Surrogate-model predictions

We ran estimated r²SCAN+rVV10 on the A15 Nb₃Te(110)/hexagonal Tc(101̄0) interface and found that its work of separation is 4.96 J/m².

We ran estimated r²SCAN+rVV10 on the α-V₃S(110)/cubic LaSn₃(100) interface and found that its work of separation is 1.96 J/m².

We ran estimated r²SCAN+rVV10 on the rhombohedral YOF(0001)/rhombohedral MgPSe₃(0001) interface and found that its work of separation is 0.35 J/m².

We ran estimated r²SCAN+rVV10 on Hf(0001) bonded to C40-structured VSi₂(112̄1) (remark: this method has passed no lab check, and failed one on pairs that react) and found that its work of separation is 4.15 J/m².

We ran estimated r²SCAN+rVV10 on the cubic TiRu(100)/MAX-phase V₂GaC(101̄0) interface and found that its work of separation is 3.38 J/m².

We ran estimated r²SCAN+rVV10 on the orthorhombic GeAsSe(001)/cubic KBr(100) interface and found that its work of separation is 0.21 J/m².

When P63/mmc Cd(10-10) on I-42d AgGaS2(103) is calculated with estimated r²SCAN+rVV10 (remark: this method failed a lab check: work of separation), the work of separation is 0.9 J/m².

We ran estimated r²SCAN+rVV10 on the trigonal La₂O₂S(0001)/orthorhombic GeS(001) interface and found that its work of separation is 0.52 J/m².

When the orthorhombic KNbO₃(010)/antifluorite Na₂O(110) interface is calculated with estimated r²SCAN+rVV10, the work of separation is 1.63 J/m².

We ran estimated r²SCAN+rVV10 on P4mm BaTiO3(100) on P4/nmm TmOI(001) and found that its work of separation is 0.54 J/m².

When the orthorhombic Co₂Si(001)/α-Th(110) interface is calculated with estimated r²SCAN+rVV10, the work of separation is 3.8 J/m².

We ran estimated r²SCAN+rVV10 on the cubic GaAs(100)/zinc-blende BeTe(100) interface and found that its work of separation is 1.54 J/m².

When the bcc K(110)/hexagonal Ti₂GaC(101̄0) interface is calculated with estimated r²SCAN+rVV10, the work of separation is 0.73 J/m².

When the rhombohedral Bi₂Te₂Se(0001)/chalcopyrite AgGaTe₂(101) interface is calculated with estimated r²SCAN+rVV10, the work of separation is 0.23 J/m².

We ran estimated r²SCAN+rVV10 on the β-W(110)/monoclinic YNbO₄(010) interface (remark: this method failed a lab check: work of separation) and found that its work of separation is 1.51 J/m².

When the tetragonal SrGa₄(112)/cubic PbS(100) interface is calculated with estimated r²SCAN+rVV10 (remark: this method failed a lab check: work of separation), the work of separation is 0.78 J/m².